Q: What does ML-r2SCAN meta-GGA give for ZnNb4Tc4 in I4/mmm?
A: The shear modulus is 104 GPa.

Q: What does ML-r2SCAN meta-GGA give for orthorhombic nickel aluminum oxide(001) in Pnma?
A: The adsorption energy of S by r2SCAN is 0.61 eV.

Task: estimate the ML-r2SCAN meta-GGA result for a-SiO2/(Al,Gd)O_x/a-HfO2 (Al:Gd = 50:50 in the interlayer) (remark: a learned potential made the glass; this method failed a lab check; the HfO2 is largely crystalline).
Answer: threshold shift -0.207 V

Task: estimate the ML-r2SCAN+rVV10 with HSE06 band edges result for P4/mcc TaTe4(100)/Cmcm InBr(010) (remark: this method failed a lab check).
Answer: electron barrier 1.28 eV

Q: What does ML-r2SCAN+rVV10 give for P-4m2 InGaP2(100) [zincblende (110)] on F-43m BeSe(100), fit 2 (remark: this method failed a lab check)?
A: The work of separation is 0.73 J/m².

Task: estimate the ML-r2SCAN with hybrid band edges result for the Y0.9Ga0.1O1.5/GaN interface (remark: a learned potential made the glass; this method failed a lab check).
Answer: electron barrier 1.30 eV

Q: What does ML-r2SCAN meta-GGA give for tetragonal HfPd7 in I4/mmm?
A: The bulk modulus is 185 GPa.

Q: What does ML-HSE06 hybrid DFT give for monoclinic MgBe2Te3 in Cc?
A: The estimated band gap is 2.82 eV.

Task: estimate the ML-r2SCAN meta-GGA result for orthorhombic Sm2Cu3As3 in Pnma.
Answer: energy of formation -0.92 eV per atom

Q: What does ML-r2SCAN meta-GGA give for a solid solution of carbon in platinum at a temperature of 400 K?
A: The free energy of segregation to grain boundaries is -0.40 eV.

Task: estimate the ML-r2SCAN+rVV10 with HSE06 band edges result for the P6_3/mmc Sc2O2S(0001)/Fd-3m Ge(100) heterojunction.
Answer: valence offset (film less substrate) -2.21 eV

Q: What does ML-r2SCAN and r2SCAN+rVV10 give for orthorhombic YAl3N4 in Pmn2_1?
A: The electronic permittivity is 4.85.

Q: What does ML-r2SCAN with hybrid band edges give for the Be0.6Ti0.4O1.4/GaN interface (remark: a learned potential made the glass; this method failed a lab check)?
A: The electron barrier is 1.05 eV.

Task: estimate the ML-r2SCAN meta-GGA result for orthorhombic IrPtP in Fdd2.
Answer: energy of formation -0.43 eV per atom

Task: estimate the ML-r2SCAN meta-GGA result for a crystalline Ni3Ti/Al2O3 gate stack (remark: a learned potential made the glass; this method failed a lab check).
Answer: effective work function 4.25 eV

Q: What does ML-HSE06 hybrid DFT give for Na vacancy in NaNbO3 in R-3c (remark: further charges may be stable)?
A: The transition level above valence band (0/-1) is 0.52 eV.

Q: What does an ML model of the study of adsorption in HSE06 (starting from r2SCAN's structures) give for cubic Au5Ni3(110) in Im-3m?
A: The adsorption energy of CO by HSE06 is -1.60 eV.

Task: estimate the ML-r2SCAN+rVV10 result for trigonal Mn2O(OH)2 in P-3m1.
Answer: hole mass 5.2 m_e

Q: What does ML-PBE0 give for RbLuSb2O7 in Imma?
A: The estimated band gap is 4.32 eV.

Task: estimate the ML-HSE06 hybrid DFT result for monoclinic Li2In3I5 in C2.
Answer: estimated band gap 2.44 eV

Task: estimate the ML model of a dielectric-dependent hybrid + spin-orbit coupling result for LaScO3/Ba0.5Ca0.5TiO3, pseudomorphic on LaSc0.25In0.75O3(001) (remark: this method failed a lab check).
Answer: hole barrier from the first layer into the second -0.35 eV

Q: What does ML-r2SCAN+rVV10 give for Im-3m Fe(110) on a P6_3/mmc Ru(0001) substrate (remark: this method failed a lab check)?
A: The work of separation is 5.67 J/m².

Q: What does ML-r2SCAN meta-GGA give for orthorhombic Zr5Nb(201) in Cmmm?
A: The work function is 3.68 eV.

Task: estimate the ML-HSE06 hybrid DFT result for CsYSe2 in R-3m.
Answer: estimated band gap 2.65 eV